Machine-learning estimates, not calculations

ML-r2SCAN+rVV10 predicts that P63/mmc Nd(0001) on F-43m BeSe(111)A (remark: this method failed a lab check: work of separation) has a work of separation of 1.93 J/m².
ML-r2SCAN+rVV10 predicts that the TaSi<sub>2</sub>(0001)/Zr(0001) interface has a work of separation of 4.33 J/m².
ML-r2SCAN+rVV10 gives IrO<sub>2</sub>(101) (rutile structure) with a Mg(0001) overlayer (remark: this method has passed no lab check, and failed one on pairs that react) a work of separation of 4.02 J/m².
ML-r2SCAN+rVV10 predicts that the IrGe<sub>4</sub>(0001)/Zr(10-10) interface has a work of separation of 4 J/m².
ML-r2SCAN+rVV10 predicts that the Ni<sub>2</sub>Si(101)/bcc W(110) interface has a work of separation of 5.02 J/m².
ML-r2SCAN+rVV10 gives Pnma CaTiO3(010) on Pnma YScO3(001) a work of separation of 1.6 J/m².
ML-r2SCAN+rVV10 predicts that the P(010)/SrS(100) interface has a work of separation of 0.51 J/m².
ML-r2SCAN+rVV10 predicts that the Nb<sub>5</sub>Si<sub>3</sub>(110)/HfSi<sub>2</sub>(001) interface has a work of separation of 3.53 J/m².
ML-r2SCAN+rVV10 predicts that the Pt<sub>3</sub>Ge<sub>2</sub>(001)/RbNdS<sub>2</sub>(0001) interface (remark: this method failed a lab check: work of separation) has a work of separation of 0.44 J/m².
ML-r2SCAN+rVV10 gives the PbBr<sub>2</sub>(001)/CaMg<sub>2</sub>N<sub>2</sub>(0001) interface a work of separation of 0.56 J/m².
ML-r2SCAN+rVV10 predicts that the HoTe(100)/Mo<sub>2</sub>GaC(0001) interface has a work of separation of 2.46 J/m².
ML-r2SCAN+rVV10 predicts that P6/mmm NbB2(0001) on Pmmn Cu3Al(001) has a work of separation of 4.08 J/m².
ML-r2SCAN+rVV10 gives the Ir(100)/BP(110) interface (remark: this method failed a lab check: work of separation) a work of separation of 4.73 J/m².
ML-r2SCAN+rVV10 predicts that the SrPd<sub>2</sub>(110)/PtAl(110) interface has a work of separation of 2.78 J/m².
ML-r2SCAN+rVV10 predicts that Nb(110) on MoSi2(110) (molybdenum disilicide structure) (remark: this method has passed no lab check, and failed one on pairs that react) has a work of separation of 4.43 J/m².
ML-r2SCAN+rVV10 predicts that the LaB<sub>6</sub>(111)/K<sub>2</sub>Pt(111) interface (remark: this method failed a lab check: work of separation) has a work of separation of 0.8 J/m².
ML-r2SCAN+rVV10 predicts that the YB<sub>6</sub>(110)/TiSi<sub>2</sub>(001) (Fddd) interface has a work of separation of 2.74 J/m².
ML-r2SCAN+rVV10 gives the Co<sub>2</sub>MnSi(211)/Re(0001) interface a work of separation of 4.71 J/m².
ML-r2SCAN+rVV10 predicts that the Sb(0001)/WN(0001) interface has a work of separation of 1.86 J/m².
ML-r2SCAN+rVV10 predicts that SiO<sub>2</sub>(111) (α-cristobalite structure) with a Zr(0001) overlayer (remark: this method failed a lab check: a work of adhesion's change between two substrates) has a work of separation of 2.22 J/m².
ML-r2SCAN+rVV10 gives the YRh<sub>2</sub>(111)/Ni<sub>3</sub>C(10-14) interface a work of separation of 4.07 J/m².
ML-r2SCAN+rVV10 gives the Pd<sub>2</sub>Ge(11-21)/ZrSi(001) interface a work of separation of 3 J/m².
ML-r2SCAN+rVV10 predicts that the Pr(0001)/RbHoSe<sub>2</sub>(10-14) interface (remark: this method failed a lab check: work of separation) has a work of separation of 1.17 J/m².
ML-r2SCAN+rVV10 gives Fm-3m HfC(100) on R-3m PdCoO2(01-12) a work of separation of 1.64 J/m².
ML-r2SCAN+rVV10 predicts that the Ni<sub>2</sub>Ge(100)/cubic PbTiO<sub>3</sub>(110) interface (remark: this method failed a lab check: work of separation) has a work of separation of 1.28 J/m².
ML-r2SCAN+rVV10 predicts that the LaPt<sub>2</sub>(100)/Ir<sub>2</sub>Si(100) interface has a work of separation of 3.82 J/m².
ML-r2SCAN+rVV10 gives P21/m TaSe3(10-1) on Pm-3m TiRu(100) a work of separation of 2.85 J/m².
ML-r2SCAN+rVV10 gives the bcc W(110)/KAs(001) interface (remark: this method failed a lab check: work of separation) a work of separation of 0.66 J/m².
ML-r2SCAN+rVV10 gives ZrSi(210) (FeB structure) with a Sc(0001) overlayer (remark: this method has passed no lab check, and failed one on pairs that react) a work of separation of 3.21 J/m².
ML-r2SCAN+rVV10 predicts that I4/mmm NbPd3(001) on Fm-3m Li2O(111) (remark: this method failed a lab check: work of separation) has a work of separation of 1.37 J/m².
ML-r2SCAN+rVV10 gives Pm-3m YMg(100) on Fm-3m Ir(100) a work of separation of 4.9 J/m².
ML-r2SCAN+rVV10 predicts that the GaSb(111)A/MgI<sub>2</sub>(0001) interface has a work of separation of 0.2 J/m².